Estimates, from a fitted model

For each compound: ML-estimated volume per atom [Å^3]; ML-estimated Debye temperature [K]; ML-estimated bulk modulus [GPa]; ML-estimated melting temperature T_m [kelvins]
Nd$_{12}$InPt$_{7}$: 26, 176, 74, 1500
Cs$_{2}$NbF$_{7}$: 19.4, 172, 16, 690
Ca$_{2}$As$_{3}$Pb$_{3}$FO$_{12}$: 14.6, 306, 70, 1300
RbCaI$_{3}$ (No. 62): 42, 126, 14, 830
AsBrF$_{6}$: 16.7, 171, 11, 300
N$_{2}$H$_{5}$FO$_{4}$: 9.5, 282, 14, 310
PrK2SiP3: 27, 261, 32, 1300
In$_{6}$I$_{10}$Se: 40, 111, 15, 620
Cs$_{2}$WO$_{0.9}$Cl$_{5.1}$ (No. 225): 29, 133, 13, 750
GeRu$_{2}$O$_{6}$: 10.2, 583, 250, 1500
SbHF: 16.5, 190, 17, 420
Ge$_{6}$H$_{2}$O$_{13}$: 10.8, 483, 90, 1200
Ag$_{1.84}$Au$_{0.16}$Ge: 17.5, 204, 90, 820
LiPd$_{3}$RuO$_{6}$: 11.0, 375, 160, 1400
CuTeH2O5: 10.3, 385, 59, 890
H$_{5}$C$_{4}$OI$_{2}$N$_{2}$: 14.4, 179, 9, 480
CsHS$_{0.78}$Se$_{0.22}$O$_{4}$: 16.7, 204, 19, 630
AlEu$_{3}$NS$_{2}$Cl$_{5}$: 23, 231, 46, 1100
Ti$_{0.9}$Si$_{0.1}$O$_{2}$: 11.1, 651, 190, 1800
NiTeH$_{10}$C$_{3}$O$_{2}$: 10.3, 260, 14, 430
CaNd2TiO6: 13.2, 465, 140, 2400
Ca$_{0.0145}$Mg$_{1.4355}$In$_{1.1}$Si$_{0.45}$O$_{4}$: 11.2, 527, 150, 2000
Ni$_{3}$Ge$_{2}$S$_{2}$: 14.6, 330, 90, 1000
CoH$_{18}$Cl$_{2}$O$_{9}$: 9.3, 377, 25, 470